Neural-network predictions for materials that may not exist (not simulated directly):

Formula	Functional	Remark	Average bond distance [Å]
glassy Zr0.82Hf0.11Ge0.07O2	ML-r2SCAN+rVV10	a learned potential made the glass	2.115
amorphous Si91Mo9 oxynitride with 42% N	ML-r2SCAN+rVV10	a learned potential made the glass	1.743
amorphous Hf51Al44Pt5 oxide	ML-r2SCAN+rVV10	a learned potential made the glass	2.001
amorphous Co50Se20Ni30	ML-r2SCAN	a learned potential made the glass	2.504
glassy Hf0.65Sr0.35O1.65	ML-r2SCAN+rVV10	a learned potential made the glass	2.272
amorphous Sb98Ga2 oxide	ML-r2SCAN+rVV10	a learned potential made the glass	1.979
glassy In0.4Ge0.13Se0.47	ML-r2SCAN+rVV10	a learned potential made the glass	2.669
amorphous Ga78Ni11Zr11 oxide	ML-r2SCAN+rVV10	a learned potential made the glass	1.941
glassy W0.67Nb0.33O2.84	ML-r2SCAN+rVV10	a learned potential made the glass	1.888
glassy In0.59Sn0.35Zn0.06Ox	ML-r2SCAN+rVV10	a learned potential made the glass	2.120
glassy Zr0.48Ba0.35Y0.17O1.57	ML-r2SCAN+rVV10	a learned potential made the glass	2.395
amorphous Zn55In19Sn18Hf8 oxide	ML-r2SCAN+rVV10	a learned potential made the glass	2.055
amorphous Si69P20Mg11 oxide	ML-r2SCAN+rVV10	a learned potential made the glass	1.646
glassy Si–C (91 at.% Si and 9 at.% C, 2.229 g/cm3)	ML-r2SCAN+rVV10	a learned potential made the glass	2.305
glassy As0.24Te0.37Se0.39	ML-r2SCAN+rVV10	a learned potential made the glass	2.566
glassy Ge0.45Te0.43S0.12	ML-r2SCAN+rVV10	a learned potential made the glass	2.624
glassy Ba0.6In0.23Ti0.17O1.29	ML-r2SCAN+rVV10	a learned potential made the glass	2.500
a-(HfO2)0.639(Al2O3)0.205(PbO)0.157	ML-r2SCAN+rVV10	a learned potential made the glass	2.076
glassy Fe0.46Ni0.33Ga0.09Se0.12	ML-r2SCAN+rVV10	a learned potential made the glass	2.558
melt-quenched amorphous Co0.81B0.14P0.05	ML-r2SCAN	a learned potential made the glass	2.427
glassy Zn0.48In0.38Hf0.14O1.33	ML-r2SCAN+rVV10	a learned potential made the glass	2.078
glassy Hf0.78N0.22 (2.134 g/cm3)	ML-r2SCAN+rVV10	a learned potential made the glass	2.538
amorphous La90Al10 oxynitride with 72% N	ML-r2SCAN+rVV10	a learned potential made the glass	2.514
glassy Ti0.41Si0.34Nb0.25O2.12	ML-r2SCAN+rVV10	a learned potential made the glass	1.826